Values estimated by a neural network for materials that may not exist (not first-principles results).

Rb₃Ba₂NpS₆ (P2₁, #4) | ML-HSE06 | clamped-ion dielectric permittivity ε(∞) 4.17
In3RhO6 (R-3) | ML-r2SCAN+rVV10 | conduction-band effective mass 0.29 m₀